These calculated values have been blurred a little, so none is exact.

Here the valence band step from the second layer to the first layer for AlAs0.3125P0.6875/In0.1875Ga0.8125P, coherently strained to (001)-oriented In0.1875Ga0.8125P is given by approximate HSE06 + spin-orbit coupling as about -0.45 eV.
The approximate r²SCAN+rVV10 with HSE06 band edges prediction for the valence band step from the substrate to the film of Pm-3m CsCl(110) on I4mm BaSrTi2O6(100) [perovskite (110)] is 0.0 eV.
Estimated Gibbs energy of GB segregation for a solid solution of scandium in tungsten at a temperature of 550 K (approximate DFT-r2SCAN): about -0.59 eV.
The approximate r²SCAN+rVV10 with HSE06 band edges number for the conduction band step from the substrate to the film of P-3m1 HfSe2(0001) on I4/mcm BaTe2(112) is about -1.16 eV.
The approximate HSE06 + spin-orbit coupling valence band step from the second layer to the first layer for In0.125Al0.875As0.0625Sb0.9375/Al0.0625Ga0.9375Sb, coherently strained to (001)-oriented GaSb is -0.2 eV.
Entry for P42/mnm GeO2(110) on P-4m2 AlGaAs2(100) [zincblende (110)]: approximate r²SCAN+rVV10 with HSE06 band edges conduction band step from the substrate to the film = -0.3 eV.
Note on a silicon–carbon divacancy in 3C-carborundum (remark: v_Si can rearrange into a lower defect): pairing energy for neutral pair from neutral constituents (positive = bound) with approximate DFT-HSE06 is about 4.36 eV.
The impurity energy at the interface relative to the Ge interior that approximate DFT-HSE06 assigns to P in place of Ge or Si at the interface of Ge on Si(001) (1.69×10¹⁴ per cm²) is -0.3 eV.
Note that the approximate DFT-HSE06 impurity energy in bulk Si0.75Ge0.25 relative to bulk silicon for Al in place of Ge or Si at the interface of Si0.75Ge0.25 on Si(001) (1.69×10¹⁴ per cm²) (remark: the alloy is an ordered stand-in) is about -0.23 eV.
